Estimates, from a fitted model

Columns: ML-estimated fundamental gap [eV]; ML-estimated enthalpy of formation from the elements [eV per atom]; ML-estimated atomic volume [Å³]; ML-estimated highest phonon frequency [cm⁻¹]; ML-estimated bulk modulus [GPa]
Zn$_{0.12}$Cd$_{0.88}$Se: 1.8, -0.74, 27.4, 212, 54
AlAs$_{0.94}$P$_{0.06}$: 2.2, -0.61, 22.5, 401, 75
Na$_9$La$_3$RhBr$_{21}$: 2.7, -1.82, 30.1, 223, 17
Sr2BiGaS5: 2.3, -1.43, 24.7, 380, 50
K2CsAlCl6: 6.8, -2.20, 30.1, 427, 15
TiZn$_{0.9}$Co$_{0.1}$O$_3$ (R-3, #148): 2.9, -2.67, 10.55, 729, 190
Na$_{0.3}$Li$_{0.7}$V$_2$O$_5$: 1.2, -2.46, 12.14, 1013, 61
Ba3La2FeS4Cl7: 2.4, -2.46, 26.7, 349, 42
Cd$_{0.98}$Zn$_{0.02}$Te: 1.5, -0.51, 33.1, 156, 41
Zn0.05Ni0.95O (R-3m): 3.8, -1.26, 9.15, 487, 190
CuInSnS$_4$: 1.2, -0.60, 20.8, 350, 66
Ti0.0009Cd0.9991Se: 1.8, -0.74, 28.1, 192, 53
SrMg$_2$InN$_3$: 2.0, -0.71, 14.47, 621, 100
FeGa$_{2.82}$Al$_{0.18}$: 0.40, -0.21, 15.88, 355, 100
AlTe: 2.1, -0.52, 29.4, 408, 28
Sn4Te3Se: 0.22, -0.33, 30.6, 65.9, 40